Surrogate-model predictions (not simulated directly).

ML-r2SCAN predicts that a Hf₃Nb gate electrode on a-Al₂O₃, with 4.5 O/nm² at the interface (remark: a learned potential made the glass) has an unrelaxed work of separation of 2.9 J m-2. ML-r2SCAN gives a Cd₃Y gate electrode on a-SiO₂ (remark: a learned potential made the glass) an unrelaxed work of separation of 0.8 J m-2. ML-r2SCAN predicts that a Ti₃Zr gate electrode on a-Al₂O₃ (remark: a learned potential made the glass) has an unrelaxed work of separation of 4.0 J m-2. ML-r2SCAN predicts that a crystalline CdRh gate electrode on a-HfO₂, with 7 O/nm² at the interface (remark: a learned potential made the glass) has an unrelaxed work of separation of 2.7 J m-2. ML-r2SCAN predicts that crystalline V3MoN4 on amorphous ZrO2 (remark: a learned potential made the glass) has an unrelaxed work of separation of 2.0 J m-2. ML-r2SCAN gives a PbSi₃ gate electrode on a-HfSiO₄ (remark: a learned potential made the glass) an unrelaxed work of separation of 0.6 J m-2. ML-r2SCAN predicts that a crystalline Pd₃WN₄ gate electrode on a-HfSiO₄, with 7 O/nm² at the interface (remark: a learned potential made the glass) has an unrelaxed work of separation of 1.7 J m-2. ML-r2SCAN gives a Rh₃Mo gate electrode on a-Al₂O₃ (remark: a learned potential made the glass) an unrelaxed work of separation of 1.5 J m-2.